Approximate values from a learned model for materials that may not exist (not simulated directly).

Calculations on Ho8CuGa2 (C2/m) with ML-r2SCAN yield a reflectance (650 nm) of 56 %.
With ML-r2SCAN, we obtain for La₆BeAlAg₃Te₆S₇ (P6₃, No. 173) (temperature: 300 K) a median speed (heat carriers) of 1.8 km/s.
Calculations on SrAlSnH (P3m1, No. 156) with ML-r2SCAN yield an electron mass (in the ab plane) of 0.25 m_e.
Calculations on Sr₂Ag₂SbAs (P6̄m2, No. 187) with ML-r²SCAN+rVV10 yield a Debye temperature of 249 K.